Estimated by a model fitted to DFT

## polar orthorhombic HfO2, Br_O-Na_i pair
estimated HSE06 results
binding energy at E_F = the conduction band's bottom: 0.62 eV

## alpha-Al2O3, Se_O-Zr_Al pair
estimated HSE06 results
remark: shallow levels aren't counted
transition level above valence band (+4/+3): 0.06 eV

## beta-Ga2O3 (C2/m), Na at an interstitial site and a single K atom replacing Ga on neighbouring sites
estimated HSE06 results
charge-neutral pair binding energy: 3.62 eV

## ZrSiO4 (I41/amd), nearest-neighbor pair of interstitial H and interstitial C
ML-estimated HSE06 results
binding energy at E_F = the valence band's top: -1.09 eV

## InGaZnO4 (P2/m), Si-on-In substitution immediately neighbouring an interstitial Co atom, an ordered alloy
ML-estimated HSE06 results
complex binding energy with E_F at the valence band's top: -0.47 eV

## Y3Al5O12 (Ia-3d), interstitial Zr in charge state +4, garnet
estimated r2SCAN results
migration barrier: 1.67 eV

## HfZrO4 (Pc), complex of Ge on the Zr site and an In_Hf substitution, an ordered alloy
ML-HSE06 results
binding energy (positive if they attract) (Ge_Zr(-2) + In_Hf(-1) → Ge_Zr–In_Hf(-3)): -0.09 eV

## 4H-SiC, first-neighbour pair formed by one Te atom in place of a host C atom and the C monovacancy
estimated HSE06 results
remark: shallow levels aren't counted
+3/+2 thermodynamic level (from VBM): 0.54 eV